Rough figures, taken from calculations and perturbed at random.

Method: approximate HSE; property: trap depth Ec − Et (1+/0); structure: the (N_O + Hf_Y) complex in cubic yttria (No. 206); value: about 3.71 eV.
The trap depth Ec − Et (1-/3-) for the (O_i + F_O) complex in o-hafnia (No. 29) (remark: F_O–O_i(-1) has rearranged away from the named sites; the host may rearrange around F_O–O_i(-3)), according to approximate HSE, is about 0.52 eV.
Note on the (H_i + C_Si) complex in beta-silicon nitride: trap depth Ec − Et (1-/3-) with approximate HSE is about 1.5 eV.
The approximate HSE data give the trap depth Ec − Et (3+/1+) for the (N_O + N_O) complex in tetragonal ZrSiO4 (zirconium silicate) (No. 141) (remark: the host may rearrange around N_O–N_O(+3)) as 4.46 eV.
Q: What is the approximate HSE trap depth Ec − Et (1-/2-) for the (V_P + Cd_Ga) complex in zincblende gallium phosphide (No. 216)? A: about 0.49 eV.
[approximate HSE] The trap depth Ec − Et (3+/1+) for C on O's site next to interstitial H in bixbyite In2O3 (Ia-3) (remark: the host may rearrange around C_O–H_i(+3)) is 0.6 eV.
According to approximate HSE, the trap depth Ec − Et (0/2-) for the (Si_Sc + N_O) complex in cubic scandia equals about 0.27 eV.
Q: What is the approximate HSE trap depth Ec − Et (2+/1+) for Hf on Si's site next to interstitial Cu in α-quartz SiO2 (P3221)? A: 6.15 eV.
Based on approximate HSE, the trap depth Ec − Et (1-/2-) for the (V_Al + Cl_O) complex in alpha-aluminum oxide (remark: Cl_O–v_Al can rearrange into a lower defect) is estimated at about 6.0 eV.
The trap depth Ec − Et (1-/2-) for the (V_C + Ti_Si) complex in 4H-silicon carbide, according to approximate HSE, is 0.47 eV.
The value we adopt for the approximate HSE trap depth Ec − Et (4+/2+) of the (N_O + F_O) complex in ferroelectric orthorhombic hafnia is 4.48 eV.
Turning to the (Ta_Hf + N_O) complex in polar orthorhombic hafnia (No. 29) (remark: some electrons of N_O–Ta_Hf(-3) may be the host's own), the approximate HSE trap depth Ec − Et (1-/3-) amounts to about 1.0 eV.
The entry for the (S_O + N_O) complex in m-hafnia (remark: N_O–S_O(+5) may not be converged; the host may rearrange around N_O–S_O(+3); a level of N_O–S_O may be missing) records the approximate HSE trap depth Ec − Et (5+/3+) as about 3.99 eV.
